A fitted model's guesses for possibly hypothetical materials:

orthorhombic BiVO4(010)/Sr2TiO4(001) by ML-r²SCAN+rVV10 with HSE06 band edges → hole barrier from BiVO4 into Sr2TiO4 -0.81 eV
RbI(100)/Ba3In2O6(001) by ML-r²SCAN+rVV10 with HSE06 band edges → hole barrier from RbI into Ba3In2O6 -0.39 eV
B6O(0001)/CaH2(011) by ML-r²SCAN+rVV10 with HSE06 band edges → hole barrier from B6O into CaH2 0.07 eV
F-43m AgI(110) on Fm-3m SrS(100) by ML-r²SCAN+rVV10 with HSE06 band edges → hole barrier from AgI into SrS 0.39 eV